Compound & Space group & Functional & Remark & Result \\
\hline
amorphous SiO2/HfO2 with an oxide layer of 50% Ge and 50% Zr, at 3.6×10¹⁴ cations/cm² & - & ML-DFT-r2SCAN & a learned potential made the glass; this method failed a lab check; the HfO2 is largely crystalline & shift in threshold voltage -0.08 V \\
orthorhombic ZrHfSc14 & Amm2 & ML-DFT-r2SCAN & - & shear modulus μ 35 GPa \\
ZnTe0.3125Se0.6875/ZnSe0.25S0.75 heterostructure on a (001) ZnS0.9375Se0.0625 substrate & - & ML-HSE06 with spin–orbit coupling & this method failed a lab check & Ev(ZnSe0.6875Te0.3125) - Ev(ZnS0.75Se0.25) 1.2 eV \\
TaZnRuRh3 & Cm & ML-DFT-r2SCAN & - & predicted band gap 0.0 eV \\
cubic MnCr2Pt & F-43m & ML-DFT-r2SCAN & - & shear modulus μ 65 GPa \\
monoclinic Ra2S2Se6 & P2_1/c & ML-DFT-HSE06 & - & electronic contribution to the dielectric constant 6.0 \\
Am2Ge2O7 & Fd-3m & ML-DFT-r2SCAN & - & r2SCAN-calculated ε_inf 5.2 \\
amorphous Ge47Te16Se37 & - & ML-r2SCAN+rVV10 & a learned potential made the glass & elastic modulus (E) 28 GPa \\